formula	space group	system	theory	remark	result
C6H12CaO12Se2	P-1	-	ML-r2SCAN+rVV10	-	hole eff. mass 8 mₑ
Rh2Y5(30-1)	C2/c	-	ML-LDA	-	surface energy γ 1.3 J m⁻²
Zr	P63/mmc	dilute Ge solute	ML-r²SCAN	-	heat of solution with respect to the pure elemental solute -1.1 eV
Bi2ClRhS4	C2/m	-	ML-r2SCAN+rVV10	-	me* 0.4 mₑ
Co4Fe2Ni4P2Pd7(001)	I4/mmm	-	ML-r²SCAN	-	work function Φ 4.8 eV
ClTe2Tl5(110)	I4/mcm	from the bulk band edges	ML-r2SCAN+rVV10	-	ionization energy 4.0 eV
ordered Mg0.125Zn0.375Hg0.5Se	Cmcm	-	ML-r2SCAN+rVV10	-	hole eff. mass 0.7 mₑ
At4SSm2	C2/c	-	ML-r²SCAN	without LO-TO splitting	highest phonon wavenumber at q = 0 (without LO–TO splitting) 254 1/cm
Li3NbS4	P-43m	interstitial Li	ML-r2SCAN+rVV10 with HSE06 band edges	further charges may be stable	charge-state transition level (+1/0) referenced to the VBM 3.0 eV
AgClO4SZn(100)	Pnma	from the bulk band edges	ML-HSE06	-	ionization energy 8.3 eV
Tb (10-10) (P63/mmc)/GaP (100) (F-43m) stack	-	-	ML-r2SCAN+rVV10 with HSE06 band edges	this method failed a lab check; 4f levels left out	Ec − EF at the interface 1.3 eV
F3Mg3O3V	R3	-	ML-r²SCAN	without LO-TO splitting	highest phonon wavenumber at q = 0 (without LO–TO splitting) 647 1/cm